Rough figures, taken from calculations and perturbed at random.

Within approximate r2SCAN, the migration barrier (in all three dimensions) for Sc migration by the vacancy mechanism in MgO (Fm-3m, rock-salt, on Mg's site, paired with a vacancy of Mg, charge -1) comes to about 2.78 eV.
The approximate HSE06 data give the migration barrier (along [0 1 0]) for P diffusing interstitially in β-Ga$_{2}$O$_{3}$ (net charge +5) (remark: In r2SCAN a form with the displaced host atom further from the guest, or the host further rearranged, lies up to 0.2 eV below the lowest compact form) as about 2.84 eV.
What does approximate HSE06 give for the migration barrier (in all three dimensions) of N migration by the vacancy mechanism in C (Fd-3m, diamond-cubic, on C's site, paired with a vacancy of C, charge -1, unpaired electrons: 2) (remark: If the spin changes on the way, to 0 unpaired electrons, the barrier in r2SCAN could be as low as 5.76 eV; If the spin changes on the way, to 0 unpaired electrons, the barrier in HSE06 could be as low as 6.05 eV, or lower if opposite spins part)? about 6.84 eV.
Approximate HSE06 predicts the migration barrier (in all three dimensions) for Ga migration by the interstitial mechanism in Sc2O3 (Ia-3, bixbyite, charge +1) to be 1.33 eV.
If you need the migration barrier (in all three dimensions) for He diffusing interstitially in tetragonal SrTiO$_{3}$ (net charge 0), approximate HSE06 gives about 0.32 eV.
Our approximate HSE06 estimate of the migration barrier (in all three dimensions) for Cl diffusing interstitially in zincblende ZnSe (singly positive) is 0.5 eV.
Within approximate r2SCAN, the migration barrier (in all three dimensions) for S diffusing interstitially in tetragonal SrTiO$_{3}$ (net charge 0) comes to about 0.89 eV.
The migration barrier (in all three dimensions) for migration of the Sn$_\text{Ti}$–V$_\text{Ti}$ pair in anatase TiO$_{2}$ (net charge -4) (remark: The r2SCAN search in 96 sites also met a path whose top is at only about 2.1 eV), according to approximate r2SCAN, is about 1.96 eV.
For migration of the Y$_\text{Hf}$–V$_\text{Hf}$ pair in polar orthorhombic HfO$_{2}$ (net charge -5) (remark: The r2SCAN search in the smaller supercell gave a path whose top lies 0.7 eV above this path's highest saddle in that same cell; The guest and the vacancy have formal charges of one sign, so they may repel, and be kept together only by the definition), approximate HSE06 gives the migration barrier (along [0 0 1]) as 3.1 eV.
The migration barrier (in all three dimensions) that approximate r2SCAN assigns to vacancy-mediated vanadium diffusion on the W sublattice in bcc W is 1.79 eV.
The predicted migration barrier (in all three dimensions) for Br diffusing interstitially in zincblende CdTe (singly positive), using approximate r2SCAN, is about 0.6 eV.
The approximate r2SCAN data give the migration barrier (in all three dimensions) for migration of the Cr$_\text{Cu}$–V$_\text{Cu}$ pair in fcc Cu as about 0.68 eV.
